ML-r2SCAN+rVV10 predicts that the (001) surface plane of tetragonal RaHgSe (No. 129) has a valence band maximum below the vacuum level of 4.42 eV.
ML-r2SCAN+rVV10 with HSE06 band edges gives monolayer h-BN on Ir(100) (remark: this method failed a lab check) an electron barrier height of 3.79 eV.
ML-r2SCAN gives a neutral vacancy on the phosphorus sublattice (V_{P}) in orthorhombic Ti13Ta3P16 (No. 71) (μ_P at the P-rich limit) an energy of formation of 2.13 eV.
ML-r2SCAN gives orthorhombic Be2SiON2 (No. 26) a m_h* of 1.34 m_0.
ML-r2SCAN predicts that orthorhombic ZrTiSb2 (No. 58) has a bulk modulus K of 94 GPa.
ML-r2SCAN+rVV10 predicts that amorphous Co50Hf50 oxide (remark: a learned potential made the glass) has an energy of formation ΔE_f of -2.90 eV atom⁻¹.
ML-r2SCAN+rVV10 with HSE06 band edges gives CaFe2O4-type SrY2O4(001) on tetragonal BaO2(001) a valence band offset (SrY2O4 relative to BaO2) of -0.40 eV.
an ML model of a dielectric-dependent hybrid+SOC gives the junction between KNbO3 and Sr0.5Ba0.5TiO3, strained to PrScO3 (001) (remark: this method failed a lab check) a conduction band offset (Ba0.5Sr0.5TiO3 relative to KNbO3) of 0.49 eV.
ML-r2SCAN predicts that Rh alloyed with K (T = 450 K) has a Gibbs energy of GB segregation of -1.76 eV.
ML-HSE06 gives a molybdenum-on-arsenic substitution (Mo_{As}) in monoclinic LaAs2 (lanthanum diarsenide) (No. 14) (remark: further charges may be stable) a transition level ε(+1/0) measured from the VBM of 0.17 eV.
ML-r2SCAN gives RhPd2 (I4/mmm) an enthalpy of formation of 0.06 eV atom⁻¹.
ML-r2SCAN gives a dilute Sn solute in In (I4/mmm) a solution energy relative to the elemental solute of 0.41 eV.
ML-r2SCAN predicts that Zr5CoPt2 (Amm2) has an enthalpy of formation of -0.63 eV atom⁻¹.
ML-r2SCAN predicts that a neutral vacancy on the calcium sublattice (V_{Ca}) in orthorhombic Ca12TmAl3ZnGa10 (No. 44) (μ_Ca at the Ca-rich limit) has an energy of formation of 1.33 eV.
ML-r2SCAN with HSE06 band edges predicts that a nickel-on-rubidium substitution (Ni_{Rb}) in monoclinic Rb2CuVO4 (No. 15) (remark: further charges may be stable) has a transition level ε(0/-1) measured from the VBM of 2.96 eV.
ML-HSE06 gives triclinic Bi8YSc7O24 (No. 2) an enthalpy of formation of -2.36 eV atom⁻¹.